compound  symmetry  case  theory  result
Ca1 Nb1 Re1(111) slab  P4/nmm, No. 129  -  ML-r²SCAN  surface formation energy 1.19 J m⁻²
C12 Ge1 Si9  P42/mnm, No. 136  -  ML-HSE06  predicted energy gap 2.26 eV
Na9O2F14  P1  -  ML-r2SCAN+rVV10  ΔHf -2.31 eV atom⁻¹
Cu1 Pd1 Y1  P63/mmc, No. 194  neutral point defect V_Cu, in the copper-rich limit  ML-r²SCAN  formation energy E_f 0.54 eV